P63/mmc Be(0001) on P-1 In4Sn3O12(001); ML-r²SCAN+rVV10 with HSE06 band edges (remark: this method failed a lab check); barrier height ΦBn -0.60 eV
In0.1875Al0.8125As0.3125P0.5Sb0.1875/AlAs on GaAs(001); ML-HSE06 with spin–orbit coupling (remark: this method failed a lab check); hole barrier from the first layer into the second layer 0.31 eV
glassy silicon-phosphorus-tellurium-sulfur (23 at.% Si, 9 at.% P, 41 at.% Te and 27 at.% S); ML-r²SCAN+rVV10 (remark: a learned potential made the glass); Young's modulus of elasticity 15.4 GPa
monoclinic FrHg2I5 (No. 11); ML-r²SCAN; ion-clamped dielectric constant (r²SCAN) 4.70
cubic YLu3Cd2O8 (No. 227), temperature: 300; ML-r²SCAN; isotope-pure κph at T = 300 K, averaged over directions (BTE, r2SCAN) 10.3 W/mK
junction between SrZrxHf1−xO3 (x = 0.25) and SrZrxSn1−xO3 (x = 0.25) on a (001) LaScO3 substrate; an ML model of a dielectric-dependent hybrid with spin–orbit coupling (remark: this method failed a lab check); hole barrier from the first layer into the second layer 0.10 eV
junction between GaAs1−xPx (x = 0.0625) and AlAs on a (001) Ge0.9Sn0.1 substrate; ML-HSE06 with spin–orbit coupling (remark: this method failed a lab check); hole barrier from the first layer into the second layer 0.58 eV
junction between β-(AlxGa1−x)2O3 (x = 0.625) and β-(AlxGa1−x)2O3 (x = 0.75) on a (001) β-AlIn0.25Ga0.75O3 substrate; an ML model of a dielectric-dependent hybrid with spin–orbit coupling (remark: this method failed a lab check); hole barrier from the first layer into the second layer 0.09 eV
crystalline Y3Ag/a-HfO2 gate stack; ML-r²SCAN (remark: a learned potential made the glass; this method failed a lab check); effective work function of the metal on the dielectric 3.35 eV
Cd2SeTe (110) covered by ZrNi2Ga; ML-r²SCAN; specific interface energy γi 0.22 J/m^2
Sr3GaSb3 (Cmce); ML-r²SCAN+rVV10; shear modulus G 21.8 GPa
cubic V3Fe (No. 223), (221)-oriented surface; ML-r²SCAN; vacuum work function 3.93 eV
junction between LaScO3 and Ba0.5Pb0.5Sn0.25Ti0.75O3 on a (001) SrTiO3 substrate; an ML model of a dielectric-dependent hybrid with spin–orbit coupling (remark: this method failed a lab check); hole barrier from the first layer into the second layer -0.64 eV
orthorhombic Ba4Ca2Mn3As6 (No. 60); ML-r²SCAN+rVV10; bulk modulus B 46.3 GPa
crystalline Hf3TiN4/a-ZrO2 gate stack, interfacial oxygen 2 nm⁻²; ML-r²SCAN (remark: a learned potential made the glass; this method failed a lab check); effective work function of the metal on the dielectric 3.63 eV
La2Cu3Bi4O12 (P2/m); ML-HSE; predicted band gap 2.44 eV
monoclinic BaZr3Sn2O10 (No. 4), (101)-oriented surface; ML-r²SCAN+rVV10; surface formation energy 1.10 J/m^2
junction between InxAl1−xSb (x = 0.1875) and In0.375Al0.625P0.25Sb0.75 on a (001) In0.1875Ga0.8125Sb substrate; ML-HSE06 with spin–orbit coupling (remark: this method failed a lab check); electron barrier from the first layer into the second layer -0.23 eV
Al4CO4 (110) [Cmc2_1]/SrP (10-10) [P-62m]; ML-r²SCAN+rVV10 with HSE06 band edges; hole barrier from the film into the substrate -2.97 eV
NaGeP (P63mc), (10-10) surface; ML-r²SCAN; surface formation energy 0.70 J/m^2
hexagonal CuIn8Al7O24 (No. 187); ML-r²SCAN; effective mass of a hole (m*h) 4.8 m_e
MgTiHfO6 (P2); ML-r²SCAN+U+rVV10; predicted band gap 2.78 eV
rhombohedral magnesium carbonate (No. 167), S(O); ML-r²SCAN with HSE06 band edges (remark: further charges may be stable); (1+/0) defect level above the top of the valence band 1.62 eV
rhombohedral Ca3Lu4UPb2O14 (No. 146); ML-r²SCAN+rVV10 (remark: without LO-TO splitting); highest Γ-point phonon frequency 686 1/cm
monoclinic antimony(III) oxide (No. 15); ML-HSE; formation energy per atom -1.27 eV atom⁻¹
tetragonal zinc silicon nitride (No. 115), V(N)×, in the nitrogen-rich limit; ML-r²SCAN; defect formation energy 4.73 eV
CaMgH18C8S2Cl2 (C2/m); ML-r²SCAN+rVV10; electron band mass 1.37 m_e
triclinic GdSc11Te4As6 (No. 1); ML-r²SCAN; plasma frequency ωp 2.07 eV
rhombohedral Pb2TeN (No. 166); ML-r²SCAN, quasi-harmonic to first order; direction-averaged linear expansion coefficient αL(300 K) computed with the r2SCAN functional 20.8 ppm/°C
cubic Lu3InO6 (No. 206), (111)-oriented surface; ML-r²SCAN; valence band maximum below the vacuum level 5.85 eV
junction between AlP1−xSbx (x = 0.5) and InxGa1−xAs (x = 0.5625) on a (001) GaAs0.4375Sb0.5625 substrate; ML-HSE06 with spin–orbit coupling (remark: this method failed a lab check); hole barrier from the first layer into the second layer -0.11 eV
glassy Si22.3Hf8.3Ti2.7O66.7; ML-r²SCAN+rVV10 (remark: a learned potential made the glass); energy of formation from the elements -3.16 eV atom⁻¹